Estimated by a model fitted to DFT

ML-predicted HSE06 predicts that a complex of fluorine on the carbon site and an extra, interstitial carbon atom in diamond has a neutral-state association energy of 6.58 eV.
estimated HSE06 predicts that interstitial Fe diffusion in HfO2 [Pca21] (polar orthorhombic, charge +1) has a kinetic barrier to long-range diffusion of 2.2 eV.
estimated r2SCAN predicts that W on interstitial sites carrying total charge +3 in InP [F-43m] (zinc-blende) has a migration barrier of 1.63 eV.
surrogate HSE06 gives Ge on B's site next to In on B's site in h-BN [P63/mmc] a binding energy (positive if they attract) (Ge_B(+1) + In_B(0) → Ge_B–In_B(+1)) of 0.02 eV.
surrogate HSE06 gives P at a site normally held by Ge in the first coordination shell of one As atom in place of a host O atom in quartz-type GeO2 (remark: shallow levels aren't counted) a ε(+4/+3) above the valence band maximum of 0.52 eV.
estimated HSE06 predicts that a Nb_Si substitution beside substitutional boron on the silicon sublattice in 4H-SiC has a binding energy associated with B_Si(-1) + Nb_Si(0) → B_Si–Nb_Si(-1) of 0.26 eV.
ML-predicted HSE06 predicts that the nearest-neighbour pair of Ta on the Al sublattice and one Na atom in place of a host Al atom in α-Al2O3 (remark: shallow levels aren't counted) has a distance of the +2/+1 level below the conduction band of 7.54 eV.
surrogate HSE06 predicts that the nearest-neighbour pair of an extra C atom between lattice sites and Si occupying one Y site in bixbyite Y2O3 (remark: shallow levels aren't counted) has a +5/+3 ionization level above the VBM of 1.81 eV.